Machine-learning estimates, not calculations

We ran surrogate HSE06 on the Si-Re pair (Si$_{\mathrm{Hf}}$–Re$_{\mathrm{Hf}}$) in monoclinic HfO$_{2}$ and found that its pairing energy (energy released on pairing) for (Re$_{\mathrm{Hf}}$–Si$_{\mathrm{Hf}}$)$^{•••}$ from Re$_{\mathrm{Hf}}^{•••}$ + Si$_{\mathrm{Hf}}^{×}$ is 0.88 eV.